These calculated values have been blurred a little, so none is exact

Compound & Space group & Case & Functional & Remark & Result \\
\hline
monoclinic HfO2 & - & W on Hf's site next to Zr on Hf's site & approximate HSE06 & - & neutral-state association energy 0.51 eV \\
4H-SiC & - & F_i-F_i pair & approximate HSE06 & the host may rearrange around F_i–F_i(+2) & association energy for F_i(+1) + F_i(+1) → F_i–F_i(+2) 1.51 eV \\
silicon & - & Zn on Si's site next to interstitial Na & approximate HSE06 & - & neutral-state association energy 2.07 eV \\
alpha-quartz SiO2 & P3221 & complex of As substituting for Si and Zr on the Si sublattice at nearest-neighbour separation & approximate HSE06 & - & binding energy of the neutral pair 0.29 eV \\